| formula | theory | remark | n-type SBH [eV] |
|---|---|---|---|
| Fe₃Si/Ge(001) metal-semiconductor junction | ML-r2SCAN with HSE06 band edges | this method failed a lab check | 0.53 |
| La₂Ni₃/GaN(000-1) metal-semiconductor junction | ML-r2SCAN with HSE06 band edges | this method failed a lab check | 0.91 |
| V₅Si₃/O-terminated diamond(001) metal-semiconductor junction | ML-r2SCAN with HSE06 band edges | this method failed a lab check | 3.19 |
| V₃B₂/6H-SiC(0001) metal-semiconductor junction | ML-r2SCAN with HSE06 band edges | this method failed a lab check | 0.79 |
| CuGa₂/ZnTe(001) metal-semiconductor junction | ML-r2SCAN with HSE06 band edges | this method failed a lab check | 1.09 |
| Er₅Si₃/Si(110) metal-semiconductor junction, with Sr segregated at the interface | ML-r2SCAN with HSE06 band edges | this method failed a lab check; 4f levels left out | 0.39 |
| ScRh₃/Si(111) metal-semiconductor junction | ML-r2SCAN with HSE06 band edges | this method failed a lab check | 0.55 |
| LaPd₃/CdS(000-1) metal-semiconductor junction | ML-r2SCAN with HSE06 band edges | this method failed a lab check | 0.04 |
| ScPt on InGaP2(110) | ML-r2SCAN with HSE06 band edges | this method failed a lab check | 0.69 |
| FeGe on O-terminated diamond(001) | ML-r2SCAN with HSE06 band edges | this method failed a lab check | 3.26 |
| TiCr2 on c-BN(110) | ML-r2SCAN with HSE06 band edges | this method failed a lab check | 3.14 |
| NiBi₂/ZnO(000-1) metal-semiconductor junction | ML-r2SCAN with HSE06 band edges | this method failed a lab check | 0.54 |
| ErS on 6H-SiC(0001) | ML-r2SCAN with HSE06 band edges | this method failed a lab check; 4f levels left out | 1.18 |
| ZrH/Si(110) metal-semiconductor junction | ML-r2SCAN with HSE06 band edges | this method failed a lab check | 0.33 |
| Sc₅Pb₃/GaN(000-1) metal-semiconductor junction | ML-r2SCAN with HSE06 band edges | this method failed a lab check | 0.28 |
| LuSi/diamond(110) metal-semiconductor junction | ML-r2SCAN with HSE06 band edges | this method failed a lab check | 4.29 |